Machine-learning estimates, not calculations

Task: estimate the ML-estimated HSE06 result for the Sr–Ga complex (Sr_{Ge}–Ga_{Ge}) in alpha-germanium (remark: shallow levels aren't counted).
Answer: E(0/1−) - E_VBM 0.29 eV

Task: estimate the surrogate HSE06 result for the K–Ta complex (Kᵢ–Ta_{Ca}) in fluorite calcium difluoride (remark: shallow levels aren't counted).
Answer: E(4+/3+) - E_VBM 3.93 eV

Task: estimate the ML-estimated HSE06 result for Be on Al's site next to Ti on Al's site in alpha-Al2O3 (R-3c).
Answer: binding energy (positive means attraction) for (Be_{Al}–Ti_{Al})′′ from Be_{Al}′ + Ti_{Al}′ -0.37 eV

Task: estimate the ML-HSE06 result for the F–F complex (Fᵢ–F_{O}) in β-gallia.
Answer: binding energy (positive means attraction) for (F_{O}–Fᵢ)× from F_{O}• + Fᵢ′ 1.17 eV

Task: estimate the surrogate r2SCAN result for Wᵢ diffusion in orthorhombic disilicon dinitride oxide (Si₂N₂O) (No. 36) (orthorhombic, charge state +1).
Answer: migration barrier 0.84 eV

Q: What does estimated HSE06 give for Mgᵢ diffusion in cubic elemental silicon (Si) (No. 227) (diamond-cubic, charge state 0)?
A: The migration barrier is 1.23 eV.

Q: What does ML-HSE06 give for the Ni–Be complex (Niᵢ–Beᵢ) in baddeleyite-type hafnium dioxide?
A: The binding energy (positive means attraction) for Fermi level at the host's own trapped hole's level is -1.71 eV.

Q: What does estimated HSE06 give for Clᵢ diffusion in hexagonal molybdenum(IV) sulfide (MoS₂) (No. 194) (bulk 2H, charge state +1)?
A: The migration barrier is 0.79 eV.

Q: What does ML-estimated HSE06 give for the Ge–B complex (Ge_{In}–B_{In}) in bixbyite indium sesquioxide?
A: The binding energy (positive means attraction) for (B_{In}–Ge_{In})• from B_{In}× + Ge_{In}• is 0.17 eV.

Task: estimate the ML-predicted r2SCAN result for Gaᵢ diffusion in trigonal silicon dioxide (SiO₂) (No. 154) (α-quartz, charge state +3).
Answer: migration barrier 0.27 eV

Q: What does estimated HSE06 give for the Mn–Hf complex (Mnᵢ–Hf_{Zr}) in monoclinic zirconium oxide (remark: shallow levels aren't counted)?
A: The E(4+/3+) - E_VBM is 1.27 eV.

Q: What does ML-predicted HSE06 give for La on Hf's site next to interstitial Cu in HfZrO4 (Pc) (an ordered alloy)?
A: The binding energy (positive means attraction) for (La_{Hf}–Cuᵢ)• from La_{Hf}′ + Cuᵢ•• is 0.44 eV.

Q: What does ML-predicted HSE06 give for S migration by the interstitial mechanism in Si3N4 (P63/m) (β-phase, charge +2)?
A: The migration barrier is 0.78 eV.

Q: What does ML-HSE06 give for the Sb–Hf complex (Sb_{In}–Hf_{In}) in zinc-blende indium(III) phosphide (remark: shallow levels aren't counted)?
A: The E(2+/1+) - E_VBM is 1.19 eV.

Q: What does surrogate HSE06 give for a pair made of interstitial vanadium and substitutional Ca on the Ga site in alpha-gallium(III) nitride (remark: shallow levels aren't counted)?
A: The E(2+/1+) - E_VBM is 1.82 eV.

Q: What does ML-HSE06 give for the P–Mg complex (P_{O}–Mg_{Ga}) in monoclinic indium gallium zinc oxide (InGaZnO₄) (No. 10) (compositionally ordered alloy) (remark: shallow levels aren't counted)?
A: The E(2+/0) - E_VBM is 2 eV.